These calculated values have been blurred a little, so none is exact.

The approximate r2SCAN (VASP, relaxed) functional places the segregation energy from the bulk for Se for Si in plane 2 (site 1, with 2 Ge and 2 Si as neighbours) at a contact of amorphous Ti0.50(Si,Ge)0.50 on Si0.5Ge0.5, wide sample 4 at -1.43 eV.
Using approximate HSE06, we find that the binding energy (positive if they attract) (between neutral defects) for F on O's site next to La on Al's site in alpha-Al2O3 (R-3c) is 1.14 eV.
In the case of the Sr–Y complex (Sr_La–Y_La) in hexagonal lanthana, the lowest energy found relative to the nearest pair (charge -1, 5.51 Å apart) from approximate r2SCAN is about -0.1 eV.
What does approximate r2SCAN give for the segregation energy (from the interior of Si) of interstitial Na at the Ge/Si(110) interface (0.8×10¹⁴ per cm²)? -0.39 eV.
The value we adopt for the approximate r2SCAN with hybrid band edges electron barrier of a GaN channel with an a-Ca2Sc2O5 dielectric (remark: a learned potential made the glass; this method failed a lab check: barrier for electrons) is 1.7 eV.
With the approximate r2SCAN+rVV10 with HSE06 band edges functional, the hole barrier from the lower sheet into the upper for the CdCl2/MoSTe vdW heterojunction (remark: this method failed a lab check: barrier for holes) works out to about 4.10 eV.
